# Surrogate-model predictions for known or invented materials

We ran ML-r²SCAN+rVV10 on RbGdTe₄ (I4̄2m) (at T = 300 K) and found that its lattice thermal conductivity without isotope scattering is 0.98 W/m·K.
We ran ML-r²SCAN+U on Ba₂YBiO₅ (Imma) (at T = 300 K) and found that its lattice thermal conductivity without isotope scattering is 1.58 W/m·K.
When double perovskite LiSr₂ReO₆ (I4/m) (at T = 300 K) is calculated with ML-DFT (r2SCAN), the lattice thermal conductivity without isotope scattering is 1.47 W/m·K.
When Si₂TeSe₂ (Cc) is calculated with ML-r²SCAN+rVV10, the isotopically pure average lattice thermal conductivity at 300 K (r2SCAN, BTE) is 0.68 W/m·K.
We ran ML-DFT (r2SCAN) on PdHf₇O₁₆ (P1) (at T = 300 K) and found that its lattice thermal conductivity without isotope scattering is 6.2 W/m·K.
When Rb₆Si₁₀O₂₃ (Fmmm) (at T = 300 K) is calculated with ML-DFT (r2SCAN), the lattice thermal conductivity without isotope scattering is 1.05 W/m·K.
When Sb2As3PSe9 (P-1) is calculated with ML-r²SCAN+rVV10, the isotopically pure average lattice thermal conductivity at 300 K (r2SCAN, BTE) is 0.59 W/m·K.
We ran ML-DFT (r2SCAN) on Ti₃GeO₈ (P4̄3m) and found that its isotopically pure average lattice thermal conductivity at 300 K (r2SCAN, BTE) is 3.6 W/m·K.
When Cs₈NiIn₁₀ (P4/nnc) (temperature: 300) is calculated with ML-DFT (r2SCAN), the isotopically pure average lattice thermal conductivity at 300 K (r2SCAN, BTE) is 0.265 W/m·K.
We ran ML-DFT (r2SCAN) on AlSc₂N₃ (Imm2) (temperature: 300) and found that its isotopically pure average lattice thermal conductivity at 300 K (r2SCAN, BTE) is 35 W/m·K.
When SrSc₂Hf₄S₁₂ (C2/c) is calculated with ML-DFT (r2SCAN), the isotopically pure average lattice thermal conductivity at 300 K (r2SCAN, BTE) is 2.68 W/m·K.
When BiAlSeCl₄ (I4̄) (at T = 300 K) is calculated with ML-r²SCAN+rVV10, the lattice thermal conductivity without isotope scattering is 0.40 W/m·K.
When Ni₂GaSbO₆ (R3) (at T = 300 K) is calculated with ML-DFT (r2SCAN), the lattice thermal conductivity without isotope scattering is 14.3 W/m·K.
We ran ML-DFT (r2SCAN) on Cs₂Mg₂V₂O₉ (P3m1) (at T = 300 K) and found that its lattice thermal conductivity without isotope scattering is 1.33 W/m·K.
When RbScO₂ (P6₃/mmc) (at T = 300 K) is calculated with ML-DFT (r2SCAN), the lattice thermal conductivity without isotope scattering is 9.2 W/m·K.
We ran ML-DFT (r2SCAN) on Zr₂Sn₂WSO₁₄ (P2₁/c) (temperature: 300) and found that its isotopically pure average lattice thermal conductivity at 300 K (r2SCAN, BTE) is 2.63 W/m·K.
When ordered Ta₀.₅Nb₀.₅Be₂N₃ (C2/c) (at T = 300 K) is calculated with ML-DFT (r2SCAN), the lattice thermal conductivity without isotope scattering is 13.7 W/m·K.
We ran ML-DFT (r2SCAN) on Ca₆CSb₂ (Fm3̄m) (temperature: 300) and found that its isotopically pure average lattice thermal conductivity at 300 K (r2SCAN, BTE) is 3.05 W/m·K.
When Sr₂ZnS₃ (Pnma) is calculated with ML-r²SCAN+rVV10, the isotopically pure average lattice thermal conductivity at 300 K (r2SCAN, BTE) is 2.36 W/m·K.
We ran ML-DFT (r2SCAN) on NaLu₃SiS₇ (P6₃) (at T = 300 K) and found that its lattice thermal conductivity without isotope scattering is 1.56 W/m·K.
We ran ML-r²SCAN+U+rVV10 on Na₄CaBr₆ (R3̄c) (at T = 300 K) and found that its lattice thermal conductivity without isotope scattering is 0.62 W/m·K.
When TiW₂O₈ (C2/c) (temperature: 300) is calculated with ML-r²SCAN+rVV10, the isotopically pure average lattice thermal conductivity at 300 K (r2SCAN, BTE) is 4.1 W/m·K.
When Rb₄Pb₉ (P4₁) is calculated with ML-DFT (r2SCAN), the isotopically pure average lattice thermal conductivity at 300 K (r2SCAN, BTE) is 0.240 W/m·K.
When Lu₄HfGe₂Se₁₂ (Pmmn) is calculated with ML-DFT (r2SCAN), the isotopically pure average lattice thermal conductivity at 300 K (r2SCAN, BTE) is 2.76 W/m·K.